Surrogate-model predictions

Within surrogate HSE06, O interstitial [+2] in Si3N4 (β-phase) is found to have a migration barrier of 1.58 eV.